Surrogate-model predictions

When Lu on the Hf site next to Sc substituting for Hf in HfZrO4 in Pc (an ordered alloy) is calculated with ML-HSE06, the charge-conserving binding energy for Lu_Hf(0) + Sc_Hf(0) → Lu_Hf–Sc_Hf(0) is 0.87 eV.